# Estimates from a network trained on simulations for real and hypothetical materials (not calculations)

Fe₂Si₂Se₇ in P1̄ | ML-r2SCAN and HSE06 | static relative permittivity 9.5
GeIrOsO₆ in P2₁/m | ML-r2SCANh | static relative permittivity 19.2
Sr₂LaAgF₈ in Cm | ML-r2SCAN+rVV10 | static relative permittivity 9.2
Tb₂GeO₅ in Pnma | ML-r²SCAN | static relative permittivity 12.8
Cs2MnO2 in Ibam | ML-r2SCAN+U and HSE06 | static relative permittivity 10.7
Sr4Sb2O9 in P-3c1 | ML-r²SCAN | static relative permittivity 11.9
CsAl2GaCu2O6 in Fddd | ML-r2SCANh | static relative permittivity 7.9
Mg6TiO8 in Fm-3m | ML-r²SCAN | static relative permittivity 11.0
Sr6Zr3C2O10 in R3m | ML-PBEsol+U | static relative permittivity 19.7
PdGeTeO₆ in P3̄1c | ML-r2SCAN and HSE06 | static relative permittivity 10.0
ordered CuAlSe₀.₅S₁.₅ in C2 | ML-r²SCAN | static relative permittivity 8.2
Cs₂MoO₄ (cesium molybdate) in Pnma | ML-r2SCAN+U | static relative permittivity 7.2